compound; method; remark; W_sep [J/m^2]
Ba2Nb5O9(001) [P4/mmm] on top of Nb3Pt(100) [Pm-3n]; ML-r2SCAN+rVV10; this method failed a lab check; 2.53
Co2FeAl(111) [Fm-3m] on top of TiS2(0001) [P-3m1]; ML-r2SCAN+rVV10; this method failed a lab check; 2.30
CaO2H2(0001) [P-3m1] on top of YSi(010) [Cmcm]; ML-r2SCAN+rVV10; this method failed a lab check; 1.02
LuIr2(111) [Fd-3m] on top of SiC(110) [F-43m]; ML-r2SCAN+rVV10; this method failed a lab check; 3.90
LuRh2(110) [Fd-3m] on top of CdTe(100) [F-43m]; ML-r2SCAN+rVV10; this method failed a lab check; 2.10
P63/mmc Ti(10-11) on P-4m2 InGaAs2(100) [zincblende (110)]; ML-r2SCAN+rVV10; this method failed a lab check; 2.78
Fm-3m ZrN(100) on Pm-3m LaZn(100); ML-r2SCAN+rVV10; this method failed a lab check; 1.96
HfSi(110) [Pnma] on top of Sb2Te3(0001) [R-3m]; ML-r2SCAN+rVV10; this method failed a lab check; 0.98